Machine-learning estimates, not calculations

ML-predicted HSE06 run on wurtzite AlN, nearest-neighbor pair of Zr in place of one Al atom and substitutional Sn on the Al sublattice (remark: shallow levels aren't counted) finished: ε(-1/-2) referenced to the valence band edge = 5.36 eV
estimated HSE06 run on β-Ga2O3, C on O's site next to interstitial F (remark: shallow levels aren't counted) finished: thermodynamic charge transition level (0/-1) from the valence band = 2.83 eV
ML-predicted HSE06 run on monoclinic ZrO2, tungsten at a zirconium site beside a Ti_Zr substitution (remark: shallow levels aren't counted) finished: thermodynamic charge transition level (+1/0) from the valence band = 3.48 eV
surrogate HSE06 run on Si2N2O (space group Cmc21), B_Si-Sn_Si complex (remark: shallow levels aren't counted) finished: transition level above valence band (0/-1) = 1.19 eV
ML-HSE06 run on bulk 2H-MoS2, Ga on Mo's site next to Y on Mo's site (remark: shallow levels aren't counted) finished: -3/-4 charge-state transition energy above the VBM = 1.4 eV
surrogate HSE06 run on zinc-blende SiGe, In on the Si site paired with the Ge vacancy, an ordered alloy (remark: shallow levels aren't counted) finished: ε(-2/-3) referenced to the valence band edge = 1.1 eV
ML-predicted HSE06 run on diamond cubic Si (space group Fd-3m), nearest-neighbor pair of a cobalt interstitial and tellurium in place of one silicon atom (remark: shallow levels aren't counted) finished: (+1/0) level measured from the valence band maximum = 1.1 eV
estimated HSE06 run on rutile SnO2 (space group P42/mnm), interstitial N next to the Ti_Sn substitutional defect (remark: shallow levels aren't counted) finished: 0/-1 level relative to the VBM = 2.47 eV
ML-predicted HSE06 run on bixbyite In2O3, Li_In-Li_In pair (remark: shallow levels aren't counted) finished: (+1/0) level measured from the valence band maximum = 0.42 eV
ML-HSE06 run on diamond-cubic Ge (space group Fd-3m), Ga at a site normally held by Ge paired with substitutional Mg on the Ge site at nearest-neighbour distance (remark: shallow levels aren't counted) finished: transition level above valence band (0/-1) = 0.01 eV
ML-predicted HSE06 run on tetragonal SrTiO3, Lu_Ti-Mg_Ti complex (remark: shallow levels aren't counted) finished: energy of the -1/-3 transition above the valence band top = 0.87 eV
ML-estimated HSE06 run on 3C-SiC, Zr at a Si site next to a vacancy on the Si site (remark: shallow levels aren't counted) finished: position of the 0/-1 level above the VBM = 1.12 eV